compound, symmetry, system, method, result
RbTaUO6, P-31c, -, ML-r2SCAN shifted to the HSE06 gap, refractive index at 589 nm (along c) 1.79
SnRa2B12As3, P-1, calculated at 300 K, ML-r2SCAN, frequency below which heat is carried (90%) 240 cm-1
Hf2Zr, I4/mcm, -, ML-r2SCAN, permittivity at 633 nm (ε2) 22.7
In13Cu3, Amm2, -, ML-r2SCAN, lowest plasmon 11.6 eV